Surrogate-model predictions

crystal; symmetry; system; functional; remark; result
ordered zinc-blende GaInAs2; P-4m2, no. 115; Be interstitial migration, neutral; ML-estimated DFT (r2SCAN); -; migration barrier 0.82 eV
zinc-blende ZnSe; F-43m; O on Se's site next to interstitial F; ML-estimated hybrid DFT (HSE06); -; association energy (EF at midgap, energy cost of separating the pair) 0.39 eV
monoclinic ZrO2; P21/c; In on Zr's site next to Sc on Zr's site; ML-estimated hybrid DFT (HSE06); -; association energy (neutral pair from neutral constituents, energy cost of separating the pair) 1.02 eV
bixbyite indium oxide; Ia-3, no. 206; substitutional S on the O site paired with substitutional C on the O site; ML-estimated hybrid DFT (HSE06); -; association energy (C_O⁺⁴ + S_O⁺² → (C_O–S_O)⁺⁶, energy cost of separating the pair) -0.34 eV
HfSiO4; I41/amd; K on Hf's site next to La on Si's site; estimated hybrid DFT (HSE06); -; association energy (K_Hf⁻² + La_Si⁻¹ → (K_Hf–La_Si)⁻³, energy cost of separating the pair) 0.29 eV
diamond cubic silicon; -; interstitial Na paired with substitutional Te; estimated hybrid DFT (HSE06); shallow levels aren't counted; (+2/+1) charge transition level below the CBM 0.78 eV
h-BN; P63/mmc; Ag on B's site next to B on N's site; ML-predicted hybrid DFT (HSE06); shallow levels aren't counted; (+1/0) charge transition level above the VBM 1.24 eV
α-tin monoxide; -; substitutional Ti on the Sn site paired with substitutional F on the O site; ML-hybrid DFT (HSE06); -; association energy (neutral pair from neutral constituents, energy cost of separating the pair) 0.01 eV
monoclinic gallium oxide; -; interstitial vanadium paired with substitutional Cl on the O site; ML-hybrid DFT (HSE06); shallow levels aren't counted; (+2/+1) charge transition level above the VBM 3.5 eV
polar orthorhombic hafnium oxide; Pca21, no. 29; interstitial Na paired with substitutional La on the Hf site; surrogate hybrid DFT (HSE06); shallow levels aren't counted; (0/-2) charge transition level above the VBM 5.64 eV
4H-silicon carbide; -; interstitial Na paired with interstitial N; ML-hybrid DFT (HSE06); shallow levels aren't counted; (+1/0) charge transition level above the VBM 1.28 eV
La2O3; P-3m1; Br migration by the interstitial mechanism, hexagonal, charge +1; ML-predicted hybrid DFT (HSE06); -; migration barrier 1.06 eV
corundum alumina; R-3c, no. 167; Sc interstitial migration, +1 charge state; estimated DFT (r2SCAN); -; migration barrier 2.62 eV
cuprite (cuprous oxide); -; substitutional Ga on the O site paired with substitutional C on the Cu site; estimated hybrid DFT (HSE06); -; association energy (C_Cu⁰ + Ga_O⁻¹ → (C_Cu–Ga_O)⁻¹, energy cost of separating the pair) 1.97 eV
hexagonal gallium nitride; -; substitutional Lu on the Ga site paired with substitutional Be on the Ga site; ML-estimated hybrid DFT (HSE06); -; association energy (neutral pair from neutral constituents, energy cost of separating the pair) 0.31 eV
monoclinic HZO; Pc, no. 7; substitutional Na on the Hf site paired with substitutional Ga on the Hf site, alloy in an ordered configuration; ML-estimated hybrid DFT (HSE06); shallow levels aren't counted; (-1/-2) charge transition level above the VBM 1.29 eV